Estimated by a model fitted to DFT

## rhombohedral lanthanum aluminium oxide, C-for-O substitution complexed with a Hf-for-La substitution
estimated HSE06 results
Eb (C_{O}[+6] + Hf_{La}[+1] → (C_{O}–Hf_{La})[+7], positive = bound): -0.04 eV

## HfO2 (Pca21), Sn on Hf's site next to interstitial C
ML-HSE06 results
Eb (neutral defects, positive = bound): 0.58 eV